# Values estimated by a neural network for possibly hypothetical materials (not first-principles results)

[an ML model of a dielectric-dependent hybrid+SOC] Ba0.5Ca0.5Zr0.25Sn0.75O3/Ba0.5Ca0.5Hf0.75Ti0.25O3 interface on PbZr0.5Ti0.5O3(001) (remark: this method failed a lab check): valence-band offset (Ba0.5Ca0.5Zr0.25Sn0.75O3 minus Ba0.5Ca0.5Hf0.75Ti0.25O3) = -0.34 eV
[ML-r2SCAN with HSE06 band edges] Rb4In2S5 (space group P-1), interstitial H, in the growth that favours it most (remark: further charges may be stable): ΔH_f (E_F = E_VBM + E_g/2) = 0.95 eV
[ML-r2SCAN+rVV10] Ba8AsPS4 (space group P222): plasma frequency ω_p = 0.89 eV
[ML-r2SCAN+D3] glassy Ge23Sb10As7Se34S26 (remark: a learned potential made the glass): formation energy E_f = -0.18 eV atom⁻¹
[ML-r2SCAN meta-GGA] Ge5Te3 (space group P2_1/m): bulk modulus B = 26.9 GPa
[ML-r2SCAN+rVV10] YCu5(10-10) (P6/mmm) deposited on PbTe(100) (Fm-3m) (remark: this method failed a lab check): W_sep = 1.61 J/m²
[ML-DFT (PBEsol)] SnGe2Si (space group I-42d), (001) surface: specific surface energy = 1.00 J/m²
[ML-r2SCAN+rVV10] Hf3Ge5P(10-1) surface (space group C2): E_vac − E_F = 4.36 eV